Calculated results with some random noise added

[approximate HSE06] 2H-tungsten diselenide, Nb_W-P_Se complex: double acceptor level (2-/-) below E_c = 1.22 eV
[approximate r²SCAN] ZnTe (zinc telluride), vacancy-mediated gallium diffusion on the zinc sublattice, q = -1: energy barrier for three-dimensional migration = 2.03 eV
[approximate r²SCAN] hexagonal MoS₂ (molybdenum disulfide) (P6₃/mmc), iron interstitial migration, bulk 2H, q = +1, unpaired electrons: 3: barrier to migration along the (0 0 1) plane = 0.76 eV
[approximate HSE06] GaSb (gallium antimonide), Be_Ga-V_Ga complex (remark: at or just beyond a band edge in HSE06): transition level (4-/3-) above E_v = 0.75 eV